Machine-learned estimates follow: all values approximate what the named method would give, and none is a calculation or measurement. Some random noise has been added.

Within surrogate r2SCAN, the segregation energy (dopant energy at the best interface site minus that inside the semiconductor) for interstitial B at the Ge(111) face beneath a layer of Zr3Si2 (remark: an idealized interface) comes to about -3.3 eV.
The surrogate r2SCAN prediction for the segregation energy (minimum dopant energy over interface sites minus its energy within the semiconductor) of substitutional As in the interfacial region of Hf2Ga3/Si(110) (remark: an idealized interface) is -1.15 eV.
In the surrogate r2SCAN description of an extra Ti atom between lattice sites at the MoSi2/Ge(001) interface (remark: an idealized interface), the dopant segregation energy is -2.69 eV.
The energy of segregation (dopant at the optimal interface site minus dopant in the semiconductor) obtained with surrogate r2SCAN for the alpha-FeSi2/Si(001) heterointerface hosting one W atom in an interstitial position (remark: an idealized interface) is -2.5 eV.
